ML-r2SCAN meta-GGA gives Ni₃TaIr₄ [No. 123] a Ranganathan–Ostoja-Starzewski anisotropy index of 0.6.